# Learned estimates of DFT results (not first-principles results)

[ML-r2SCAN+rVV10] KPbInCl6 in P-31c, #163: electron density-of-states effective mass = 2.10 m₀
[ML-r2SCAN+rVV10] CsNaU2Cl2O6 in Pm: electron density-of-states effective mass = 15.2 m₀
[ML-r2SCAN meta-GGA] Ba3(AsO4)2 in R-3m, #166: electron density-of-states effective mass = 0.47 m₀
[ML-r2SCAN meta-GGA] Bi2PuO6 in Immm, #71: electron density-of-states effective mass = 5.4 m₀
[ML-r2SCAN+U] InTiBr6 in R-3, #148: electron density-of-states effective mass = 4.1 m₀
[ML-r2SCAN meta-GGA] Ag2CaGeS4 in Pmn2_1, #31: electron density-of-states effective mass = 0.27 m₀
[ML-r2SCAN+rVV10] Rb2TlTaSe4 in I-42m, #121: electron density-of-states effective mass = 1.89 m₀
[ML-r2SCAN meta-GGA] AgMgGaF6 in P-31c, #163: electron density-of-states effective mass = 0.52 m₀